Estimated by a model fitted to DFT

ML-HSE predicts that a F-on-S substitution paired with interstitial Li in 2H-molybdenum disulfide (remark: shallow levels aren't counted) has a transition level above valence band (+2/+1) of 0.15 eV. ML-estimated HSE gives Ba on Zr's site next to Si on O's site in monoclinic ZrO2 (P21/c) (remark: shallow levels aren't counted) a transition level above valence band (-3/-4) of 4.14 eV.